Estimates, from a fitted model

Note that the room-temperature ML-estimated bandgap of In0.74Ni0.26TaO4 is 5.41 electron-volts. Note that the room-temperature ML-estimated coefficient of thermal expansion of the magnesium titanium sulfide MgTiS₃ is 15.6 10⁻⁶/K.